Estimated by a model fitted to DFT

According to ML-r2SCAN+rVV10, fcc copper(111) covered by rock-salt gadolinium antimonide (100) has a separation work of 1.9 J/m2.